Surrogate-model predictions

With ML-predicted r2SCAN+rVV10, we obtain for P42/mnm TiO2(101) on R-3m Cs2O(0001) a work of separation of 0.5 J m-2.

Calculations on hexagonal titanium monoselenide (10-10)/α-Pt2Si (112) with ML-predicted r2SCAN+rVV10 yield a work of separation of 1.4 J m-2.